These calculated values have been blurred a little, so none is exact

- zinc-blende InP (F-43m), N_P substitutional defect next to one P atom in place of a host In atom: approximate HSE06 +2/0 transition level relative to the CBM (downward) 0.25 eV
- α-quartz SiO2, N on O's site next to Sn on Si's site: approximate HSE06 (remark: the host may rearrange around N_O–Sn_Si(+2)) distance of the +2/+1 level below the conduction band 7.09 eV
- wurtzite AlN, nearest-neighbour pair of interstitial N and one O atom in place of a host N atom: approximate HSE06 (remark: O_N–N_i(+2) is lower with its parts further apart; the host may rearrange around O_N–N_i(+2); the host may rearrange around O_N–N_i(+1)) depth of the +2/+1 level below the CBM 4.39 eV
- bixbyite Y2O3, complex of substitutional F on the O sublattice and a Ge_Y substitution: approximate HSE06 depth of the -1/-2 level below the CBM 0.73 eV